FrGeBr2Cl in Cmcm was studied in ML-r2SCAN+rVV10, where its formation enthalpy equals -1.34 eV atom⁻¹. Within ML-r2SCAN+rVV10, SrCuMnSe3 in Cmcm is found to have a formation enthalpy of -1.13 eV atom⁻¹. Ho4GaSe3 (116) in I4/mmm was studied in ML-r2SCAN+rVV10, where its surface energy σ equals 0.94 J m⁻². Within ML-r2SCAN+rVV10, TlCu3In6CdTe13 in R3 (temperature: 300) is found to have an average LTC at room temperature excluding isotope scattering, from r2SCAN Boltzmann transport calculations of 0.96 W/(m·K).